Values estimated by a neural network for possibly hypothetical materials (not calculations):

## orthorhombic SrNiCd<sub>2</sub>(312) slab (space group Cmcm, no. 63)
ML-r²SCAN results
workfunction: 3.2 eV

## cubic SRO(100) slab (space group Pm-3m, no. 221)
ML-r²SCAN results
workfunction: 3.5 eV

## hexagonal ScVB<sub>4</sub>(30-31) slab (space group P6/mmm, no. 191)
ML-r²SCAN results
workfunction: 4.0 eV

## hexagonal ZrVRu<sub>4</sub>(11-20) slab (space group P6<sub>3</sub>mc, no. 186)
ML-r²SCAN results
workfunction: 4.3 eV